Pd₃Sn on a ZnS(001) substrate
functional: ML-r2SCAN with HSE06 band edges
remark: this method failed a lab check
barrier height ΦBn: 1.65 eV

single-layer WS₂ in contact with Cu(111)
functional: ML-r2SCAN+rVV10 with HSE06 band edges
remark: this method failed a lab check
barrier height ΦBn: 0.56 eV

amorphous Zr57B33P10
functional: ML-r²SCAN
remark: a learned potential made the glass; the modulus is about 15% above a fully relaxed glass's
modulus of elasticity in tension: 145 GPa

Tm2NbSbO8 [F-43m], interstitial Nb, in the growth that favours it most
functional: ML-r2SCAN with HSE06 band edges
remark: further charges may be stable
defect formation enthalpy with the Fermi energy at midgap: 3.91 eV

SiGe₃ covered by Al₀.₅Si₀.₅O₁.₀₇N₀.₄₆
functional: ML-r2SCAN with hybrid band edges
remark: a learned potential made the glass; this method failed a lab check
conduction-band offset ΔEc (Al₀.₅Si₀.₅O₁.₀₇N₀.₄₆ relative to SiGe₃): 2.77 eV

Cr-Rh-Zn compound Cr₂Rh₈Zn [C2/m], (001) surface
functional: ML-r²SCAN
NH₃ adsorption energy (r2SCAN): -0.97 eV

B₂₇-TiB(101)/cubic SrTiO₃(100) Schottky contact
functional: ML-r2SCAN+rVV10 with HSE06 band edges
remark: this method failed a lab check
barrier height ΦBn: 0.23 eV

monoclinic TiS₃(001)/cubic BaTe(100) interface
functional: ML-r2SCAN+rVV10 with HSE06 band edges
Ev(TiS₃) - Ev(BaTe): -0.77 eV